Machine-learning estimates, not calculations

surrogate HSE06 run on 4H-SiC (P63mc), K interstitial and Fe on the C sublattice side by side finished: binding energy (positive if they attract) (Fe_C(-1) + K_i(+1) → Fe_C–K_i(0)) = 1.02 eV
ML-HSE06 run on sapphire (Al2O3), Ca substituting for Al next to Na at an Al site finished: energy gain upon Ca_Al(+1) + Na_Al(+1) → Ca_Al–Na_Al(+2) = 0.99 eV
estimated HSE06 run on wurtzite GaN (P63mc), complex of Hf in place of one Ga atom and P at a N site finished: pair binding energy (Hf_Ga(+1) + P_N(0) → Hf_Ga–P_N(+1)) = -0.22 eV
ML-predicted HSE06 run on bixbyite In2O3, Zr_In substitutional defect directly beside a single Li interstitial finished: binding energy (positive if they attract) (Zr_In(+1) + Li_i(+1) → Zr_In–Li_i(+2)) = -0.35 eV
ML-estimated HSE06 run on monoclinic HfO2 (P21/c), N on O's site next to P on Hf's site finished: complex binding energy, N_O(-1) + P_Hf(-3) → N_O–P_Hf(-4) = -0.5 eV
estimated HSE06 run on α-quartz SiO2 (P3221), As replacing a Si atom paired with Ca on the Si site finished: binding energy when E_F lies at the conduction band's bottom = -1.19 eV
ML-predicted HSE06 run on wurtzite AlN, beryllium in place of one aluminum atom beside barium in place of one aluminum atom finished: fixed-charge binding energy (q = +2) = 1.25 eV
ML-predicted HSE06 run on quartz-type GeO2, C on O's site next to Ga on O's site finished: charge-conserving binding energy for C_O(0) + Ga_O(-1) → C_O–Ga_O(-1) = 2.27 eV
ML-estimated HSE06 run on beta-Ga2O3 (C2/m), complex of a V_Ga vacancy and a F_i interstitial finished: pair binding energy for a Fermi level at mid-gap = 0.94 eV
ML-HSE06 run on baddeleyite (ZrO2), interstitial Cr atom and one S atom in place of a host O atom side by side finished: binding energy for E_F pinned at the host's own trapped hole's level = -3.34 eV
surrogate HSE06 run on zinc-blende SiGe (F-43m), B_Si-Ca_Si complex, an ordered alloy finished: energy gain upon B_Si(-1) + Ca_Si(0) + h⁺ → B_Si–Ca_Si(0) = 0.55 eV
estimated HSE06 run on zinc-blende GaAs, single K interstitial and a single Sn atom replacing Ga side by side finished: binding energy (positive if they attract) (Sn_Ga(+1) + K_i(+1) + 2 e⁻ → Sn_Ga–K_i(0)) = -0.07 eV
ML-predicted HSE06 run on cubic GaP, first-neighbour pair formed by the Mo-on-Ga substitution and the Fe-on-Ga substitution finished: binding energy (positive if they attract) (Fermi level at mid-gap) = 0.5 eV
ML-HSE06 run on hafnon, HfSiO4, K substituting for Hf next to Ta substituting for Si finished: binding energy, neutral complex from neutral partners = 5.47 eV
estimated HSE06 run on silicon, Al on Si's site next to Sc on Si's site finished: fixed-charge binding energy for Al_Si(-1) + Sc_Si(0) → Al_Si–Sc_Si(-1) = 0.45 eV
ML-estimated HSE06 run on BN (F-43m), nearest-neighbour configuration of an extra F atom between lattice sites and an interstitial H atom finished: fixed-charge binding energy (q = 0) = 2.37 eV
ML-HSE06 run on CuAu-type InGaAs2, Ta-on-In substitution directly beside Ge at a site normally held by In, an ordered alloy finished: binding energy for Ge_In(+1) + Ta_In(+2) → Ge_In–Ta_In(+3) = -0.53 eV
ML-estimated HSE06 run on β-Si3N4 (P63/m), substitutional Be on the Si site and C substituting for N side by side finished: energy lowering upon pairing, Be_Si(-2) + C_N(0) → Be_Si–C_N(-2) = -0.06 eV
ML-predicted HSE06 run on HfZrO4 (Pc), single S atom replacing O in the first coordination shell of the C-on-O substitution, an ordered alloy finished: binding energy (positive if they attract) (C_O(0) + S_O(0) → C_O–S_O(0)) = 1.56 eV
ML-HSE06 run on wurtzite ZnO, complex of Hf substituting for Zn and a Cu interstitial finished: binding energy (positive if they attract) (Fermi level at the conduction band's bottom) = -0.48 eV
ML-predicted HSE06 run on rutile SnO2, missing oxygen atom beside a lanthanum atom occupying a tin site finished: binding energy at E_F = the valence band's top = 0.56 eV
surrogate HSE06 run on fluorite CaF2, substitutional Be on the Ca site adjacent to the Ca vacancy finished: binding energy associated with Be_Ca(+1) + v_Ca(0) → Be_Ca–v_Ca(+1) = 1 eV
ML-HSE06 run on ceria (CeO2), nearest-neighbour pair of substitutional P on the O site and one Ti atom in place of a host Ce atom finished: complex binding energy for total charge -1 = 1.29 eV
ML-estimated HSE06 run on germanium, carbon interstitial beside an indium atom occupying a germanium site finished: binding energy (positive if they attract) (In_Ge(-1) + C_i(+1) → In_Ge–C_i(0)) = 0.76 eV